Rough figures, taken from calculations and perturbed at random.

The table lists the approximate r2SCAN with hybrid band edges electron injection barrier for an InGaAs2 channel with an amorphous Ba0.8Zr0.2O1.2 dielectric (remark: a learned potential made the glass; this method failed its lab check) as 1.88 eV.
System: Co deposited on 6H-SiC(000-1) (remark: this method failed its lab check); functional: approximate r2SCAN with HSE06 band edges; electron injection barrier: 1.04 eV.
The approximate r2SCAN+rVV10 with HSE06 band edges number for the electron injection barrier of a cubic TmAu(111) contact on trigonal BaMg2As2(0001) (remark: this method failed a lab check: a barrier's change between two metals on one substrate; 4f levels left out) is about -0.19 eV.
Next is Ir(111)/LaInO3(001) (orthorhombic perovskite structure), where approximate r2SCAN+rVV10 with HSE06 band edges puts the electron injection barrier at 2.25 eV.
Property: electron injection barrier; system: Cu3Au(111)/HfO2(110) (polar orthorhombic hafnia structure); approximate r2SCAN+rVV10 with HSE06 band edges value: about 2.88 eV.
Evaluating the electron injection barrier for TaMoN deposited on O-terminated diamond(111) (remark: this method failed its lab check) with approximate r2SCAN with HSE06 band edges gives 2.98 eV.
For the electron injection barrier of a bcc Ta(110) contact on rhombohedral KPrTe2(10-14) (remark: this method failed a lab check: a barrier's change between two metals on one substrate; 4f levels left out), approximate r2SCAN+rVV10 with HSE06 band edges yields about 0.18 eV.
Approximate r2SCAN with HSE06 band edges | WGe2 on ZnSe(001) (remark: this method failed a lab check: a barrier's change between two contacts on one III–V crystal; this method failed a lab check: a barrier's change between two nitrides or other such compounds on Si or Ge) | electron injection barrier | 1.32 eV
Approximate r2SCAN+rVV10 with HSE06 band edges | Cu(111)/LaPO4(010) (monazite structure) | electron injection barrier | 3.17 eV
For Im-3m Mo(110) on P63mc KSnAs(10-10) (remark: this method failed a lab check: a barrier's change between two metals on one substrate), the approximate r2SCAN+rVV10 with HSE06 band edges electron injection barrier is about 0.1 eV.
With the approximate r2SCAN+rVV10 with HSE06 band edges functional, the electron injection barrier for a rock-salt HoAs(100) contact on h-YInO3(10-10) (remark: this method failed a lab check: a barrier's change between two metals on one substrate; 4f levels left out) works out to about 0.11 eV.
Here the electron injection barrier for monolayer WSi2N4 on Pt(110) (remark: this method failed a lab check: a barrier's change between two contacts, against spectra) is given by approximate r2SCAN+rVV10 with HSE06 band edges as 1.2 eV.
The approximate r2SCAN with hybrid band edges functional places the electron injection barrier for a 4H-SiC channel with an amorphous SiO1.45N0.36 dielectric (remark: a learned potential made the glass; this method failed a lab check: barrier for electrons) at about 2.8 eV.
